Surrogate-model predictions

{"formula": "monoclinic HfO2", "sg": "P21/c, #14", "case": "molybdenum substitutional on hafnium next to a silicon substitutional on hafnium", "xc": "ML-predicted DFT-HSE06", "remark": "shallow levels aren't counted", "(+1/0) level's depth below the conduction band minimum [eV]": 2.2}
{"formula": "α-quartz SiO2", "sg": "P3221", "case": "K on Si's site next to P on Si's site", "xc": "ML-estimated DFT-HSE06", "remark": "shallow levels aren't counted", "(+1/0) level's depth below the conduction band minimum [eV]": 6.54}
{"formula": "MgO", "case": "rhenium substitutional on magnesium next to a scandium substitutional on magnesium", "xc": "ML-estimated DFT-HSE06", "remark": "shallow levels aren't counted", "(0/−1) level's depth below the conduction band minimum [eV]": 0.22}